Machine-learning estimates, not calculations

## monoclinic HfO2 (space group P21/c), extra H atom between lattice sites next to a single Cd atom replacing Hf
ML-estimated HSE06 results
remark: shallow levels aren't counted
transition level above valence band (-1/-3): 4.65 eV

## ZnTe (space group F-43m), As interstitial [+2], zinc-blende
ML-predicted r2SCAN results
migration enthalpy: 0.73 eV